Properties predicted by machine learning

ML-r2SCAN predicts that MnV3Bi4Pd12N12 (Pmm2) has a states at the Fermi level of 0.290 per eV per atom. ML-r²SCAN+rVV10 and r²SCAN predicts that strontium tin sulfide (Sr₂SnS₄) (P2₁/c) has a strongest infrared line's intensity of 281 km/mol. ML-r²SCAN+rVV10 and r²SCAN predicts that ZnIn₂Te₃S (P1) has a total infrared intensity of 1431 km/mol. ML-r2SCAN predicts that Sr₈Mg₆In₃Cu₂Ag₁₈ (Cmmm) has an interband ε2 (5 eV) of 3.24. ML-r²SCAN+rVV10 predicts that zinc iodide (ZnI₂) (I4̄2d) (temperature: 300 K) has a median free path (heat carriers) of 13.8 nm. ML-r2SCAN predicts that lanthanum copper germanide (La₂CuGe) (P4/mmm) has a states at the Fermi level of 0.74 per eV per atom. ML-r2SCAN gives KCd₂MnO₄(OH)₄ (P1̄) a net magnetic moment of 0.001 μB/atom. ML-r2SCAN gives intermetallic Ca₂ZnAl (Amm2) an absorption of a small sphere in water (400 to 700 nm) of 35.2 μm²/μm³. ML-r²SCAN+rVV10 predicts that TlMg(SeO₄)(OH) (P2₁/m) has a highest longitudinal phonon frequency at gamma of 3778 cm-1. ML-r2SCAN gives nickel palladium silicide (NiPd₁₄Si) (Amm2) a spin polarisation at Fermi level of -53 %. ML-r2SCAN gives Tb₂DyCoSi₃Ni₂ (Pnma) a mean sound speed of 3.21 km/s. ML-r2SCAN gives calcium iridium copper silicide (Ca₂Ir₄Cu₃Si) (P4̄m2) a resistivity times mean free path along worst axis of 41.5 ×10⁻¹⁶ Ω m². ML-r²SCAN+rVV10 predicts that sodium iridium selenide (NaIrSe₂) (R3̄m) has a net magnetic moment of 0.000 μB/atom. ML-r²SCAN+rVV10 predicts that Cs₃NaLa₄Tl₂S₉ (R3̄m) (temperature: 300 K) has a lattice thermal diffusivity of 0.82 mm²/s. ML-r²SCAN with spin–orbit coupling predicts that Sr₆Hg₄Te₃Se₈S₃ (Pbca) has a valence spin splitting coefficient α of 0.0000 eV Å. ML-r²SCAN+U and HSE06 predicts that lanthanum manganese oxide (La₂Mn₂O₇) (P312) has a reflectance below the gap of 0.173.